monolayer SnS on Zn(0001); ML-r2SCAN+rVV10 with HSE06 band edges (remark: this method failed a lab check); n-type Schottky barrier height 0.89 eV
rhombohedral In₆TeO₁₂ (R-3, rhombohedral), tellurium-site barium; ML-DD-RSH-CAM (remark: further charges may be stable); donor level (+1/0) above Ev 1.61 eV
amorphous Ge32Ga21S47; an ML model of a learned potential; mass density (ρ) 3.67 g/cc
hexagonal La (0001) contact to orthorhombic BaTiO₃ (100); ML-r2SCAN+rVV10 with HSE06 band edges (remark: this method failed a lab check); n-type Schottky barrier height 0.16 eV
BaBi/a-Al₂O₃; ML-r²SCAN (remark: a learned potential made the glass; this method failed a lab check); effective work function (EWF) 3.39 eV
hexagonal YMgCu₂ (P6₃/mmc, hexagonal), neutral magnesium vacancy, Mg-rich; ML-r²SCAN; ΔEf 1.56 eV
P3SbO7 (P-1), (110) surface; ML-r²SCAN; ionization potential 6.58 eV
AuGa/Ge (110) interface; ML-r2SCAN with HSE06 band edges (remark: this method failed a lab check); n-type Schottky barrier height 0.70 eV
crystalline HfNbN2 on amorphous HfO2 with 4.5 O/nm² between them; ML-r²SCAN (remark: a learned potential made the glass); unrelaxed W_sep 5.12 J/m²
monoclinic CsTmO(SeO₄) (C2/c, monoclinic), (100) surface plane, from the bulk band edges; ML-r²SCAN (remark: 4f levels left out); ionization potential 6.04 eV
BaGeTeO6 (P-6c2), As on O's site; ML-DD-RSH-CAM (remark: further charges may be stable); acceptor level (0/-1) above Ev 5.17 eV
orthorhombic LaZrAl (101) (Pnma, orthorhombic); ML-r²SCAN; E_vac − EF 2.94 eV
Mg2ZnTe3 (Cc), interstitial H; an ML model of the study of a defect (r2SCAN+rVV10, against HSE06's band edges) (remark: further charges may be stable); formation energy of the defect with the Fermi level at mid-gap, under growth conditions that favour it 1.81 eV
monoclinic La₂SiO₅ (010)/Sc₃Gd₅O₁₂ (110) (Ia-3d) stack; ML-r2SCAN+rVV10 with HSE06 band edges (remark: 4f levels left out); ΔEv (La₂SiO₅ relative to Sc₃Gd₅O₁₂) -0.46 eV
ScGa4N5 (P3m1); ML-r²SCAN; modulus of elasticity in shear 95 GPa
monoclinic Ag₄CdSi₂S₇ (Cc, monoclinic), silicon-site phosphorus; ML-r2SCAN with HSE06 band edges (remark: further charges may be stable); acceptor level (0/-1) above Ev 1.47 eV